Learned estimates of DFT results for real and hypothetical materials

Crystal & Symmetry & Case & Functional & Remark & (−1/0) thermodynamic transition level above the valence band edge [eV] \\
\hline
orthorhombic MgSe$_2$O$_5$ & Pbcn & Cu at the Mg position & ML-DFT-HSE06 & further charges may be stable & 2.77 \\